Estimates from a network trained on simulations for known or invented materials.

With ML-r²SCAN+rVV10, we obtain for trigonal Ti3Ge8Te8Mo4W9Se16 [P3m1, no. 156] a light transmittance τv of a 10 nm layer of 31.6 %.

With ML-DFT (r2SCAN), we obtain for orthorhombic InVCa [Imma, no. 74] a cell volume per atom of 23.3 Å3/atom.